Surrogate-model predictions

| crystal | theory | remark | ideal work of separation [J/m²] |
|---|---|---|---|
| rutile-type IrO2(101) on top of tetragonal WSi2(001) | surrogate r2SCAN+rVV10 | - | 3.71 |
| P63/mmc Co(10-10) on Fm-3m LaTe(100) | surrogate r2SCAN+rVV10 | - | 2.06 |
| hexagonal WN(0001) on top of hexagonal Sr3GaN3(0001) | surrogate r2SCAN+rVV10 | this method failed a lab check: work of separation | 3.35 |
| hexagonal CuS(0001) on top of trigonal Ta2C(10-10) | surrogate r2SCAN+rVV10 | - | 4.89 |
| tetragonal Y2BiO2(001) on top of monoclinic Co2Al9(001) | surrogate r2SCAN+rVV10 | - | 2.27 |
| cubic Cs2GeF6(111) on top of rhombohedral InSe(0001) | surrogate r2SCAN+rVV10 | - | 0.17 |
| Amm2 KNbO3(100) on F-43m AlP(110) | surrogate r2SCAN+rVV10 | - | 0.43 |
| cubic NaCl(100) on top of TiO2(100) (P42/mnm) | surrogate r2SCAN+rVV10 | - | 0.21 |
| film of Rh(111) on fluorite-type CeO2(110) | surrogate r2SCAN+rVV10 | this method failed a lab check: a work of adhesion's change between two substrates | 1.64 |
| cubic NaCl(100) on top of orthorhombic PdF4(010) | surrogate r2SCAN+rVV10 | - | 0.65 |
| cubic Mo3Si(100) on top of cubic CsF(100) | surrogate r2SCAN+rVV10 | this method failed a lab check: work of separation | 0.74 |
| orthorhombic BaZnOS(011) on top of orthorhombic Bi2O2S(021) | surrogate r2SCAN+rVV10 | - | 1.08 |
| trigonal Hf2N2S(0001) on top of hexagonal ZnO(0001)A | surrogate r2SCAN+rVV10 | - | 2.89 |
| rhombohedral NaInS2(10-14) on top of cubic Si(110) | surrogate r2SCAN+rVV10 | - | 1.07 |
| cubic Ca(110) on top of C15 PrPt2(110) | surrogate r2SCAN+rVV10 | - | 2.46 |
| R-3m RbLuS2(0001) on R-3m RbHoSe2(10-14) | surrogate r2SCAN+rVV10 | - | 0.29 |